Machine-learning estimates, not calculations

According to ML-r²SCAN+rVV10, a tetragonal Pt2Si (112)/rhombohedral Ni3Se2 (10-11) stack has a work of separation of 1.55 J/m².

According to ML-r²SCAN+rVV10, a cubic PrB6 (111)/tetragonal PbClF (001) stack (remark: this method failed a lab check: work of separation) has a work of separation of 0.37 J/m².

According to ML-r²SCAN+rVV10, a cubic Yb (111)/trigonal GaAsO4 (0001) stack (remark: this method failed a lab check: work of separation) has a work of separation of 3.51 J/m².

According to ML-r²SCAN+rVV10, a tetragonal BiOF (001)/monoclinic CaGa4O7 (110) stack has a work of separation of 1.15 J/m².

According to ML-r²SCAN+rVV10, Pm-3m Ti3InN(110) on Fm-3m NdSe(100) has a work of separation of 2.28 J/m².

At the ML-r²SCAN+rVV10 level, a cubic ZrRh3 (110)/cubic Ge (100) stack (remark: this method failed a lab check: work of separation) shows a work of separation of 3.61 J/m².

According to ML-r²SCAN+rVV10, a hexagonal Dy (10-10)/orthorhombic Y3Ge5 (001) stack has a work of separation of 2.46 J/m².

According to ML-r²SCAN+rVV10, P42/mnm ZnSb2O6(100) on R-3c TeO3(10-11) has a work of separation of 1.55 J/m².

At the ML-r²SCAN+rVV10 level, a tetragonal Ta5Ge3 (110)/cubic Fe (110) stack shows a work of separation of 4.28 J/m².

At the ML-r²SCAN+rVV10 level, a cubic LuMg (111)/cubic Ag (111) stack shows a work of separation of 2.3 J/m².

At the ML-r²SCAN+rVV10 level, an orthorhombic MoGe2 (100)/orthorhombic BaPd (010) stack shows a work of separation of 1.64 J/m².

According to ML-r²SCAN+rVV10, a cubic Ni3Ge (110)/cubic Cu (111) stack has a work of separation of 3.69 J/m².

According to ML-r²SCAN+rVV10, an orthorhombic Cu3Sn (100)/cubic ScPt3 (111) stack has a work of separation of 3.5 J/m².

According to ML-r²SCAN+rVV10, a cubic ErMg (110)/hexagonal Ti2GaN (0001) stack has a work of separation of 3.15 J/m².

According to ML-r²SCAN+rVV10, a hexagonal Os (0001)/orthorhombic BaTiO3 (100) stack (remark: this method failed a lab check: work of separation) has a work of separation of 2.18 J/m².

According to ML-r²SCAN+rVV10, a cubic Ni (100)/trigonal CaMg2N2 (0001) stack (remark: this method failed a lab check: work of separation) has a work of separation of 1.47 J/m².